A (010)-oriented surface of Au1 Cs2 Sb2 (P-1) was studied in ML-r2SCAN+rVV10, where its surface energy σ equals 0.25 J/m².
the junction between PbSnO3 and KTaO3 on SrTiO3(001) was studied in an ML model of a dielectric-dependent hybrid + SOC (remark: this method failed a lab check), where its valence-band offset (first layer minus the second layer) equals 0.75 eV.
Ni2In3 on ZnO(10-10) was studied in ML-r2SCAN with HSE06 band edges (remark: this method failed a lab check), where its n-type SBH equals 0.07 eV.
Within an ML model of a learned potential, amorphous Sb24Te48S28 is found to have a mass density (ρ) of 5.21 g/cm3.